Rough figures, taken from calculations and perturbed at random

approximate HSE06 predicts that mobile interstitial Sn carrying total charge +2 in Ge (diamond-cubic) has a rate-limiting migration barrier (in all three dimensions) of 1.5 eV.